Estimates for ideal, clean interfaces

When the Ag(111)–WO₂(100) interface is calculated with ML-predicted r²SCAN+rVV10 (remark: this method has passed no lab check, and failed one on pairs that react), the ideal work of separation (W_sep) is 1.1 J/m².
We ran ML-predicted r²SCAN+rVV10 on Pnma Sr₂Ge(001) covered by P6₃/mmc Nd(0001) (remark: this method failed a lab check: work of separation) and found that its separation work is 1.1 J/m².
We ran ML-predicted r²SCAN+rVV10 on Fm-3m SrSe(100) on Pnma Mg2SiO4(010) and found that its separation work is 1 J/m².
We ran ML-predicted r²SCAN+rVV10 on Cmc2₁ Rb₂S₃(010) covered by P4/nmm BaHI(001) and found that its separation work is 0.3 J/m².
We ran ML-predicted r²SCAN+rVV10 on P2/c MgWO₄(110) covered by R3̄m LiPb(112̄0) (remark: this method failed a lab check: work of separation) and found that its separation work is 0.8 J/m².
When R3̄m CaGa₂As₂(101̄4) covered by Fm3̄m PtSn₂(110) is calculated with ML-predicted r²SCAN+rVV10 (remark: this method failed a lab check: work of separation), the separation work is 0.9 J/m².
We ran ML-predicted r²SCAN+rVV10 on I4/mcm Pt3Ge(101) on P6/mmm HfB2(0001) and found that its separation work is 5.7 J/m².
When P63/mcm Zr5Ge3(0001) on P-3m1 BaMg2Sb2(0001) is calculated with ML-predicted r²SCAN+rVV10 (remark: this method failed a lab check: work of separation), the separation work is 2.3 J/m².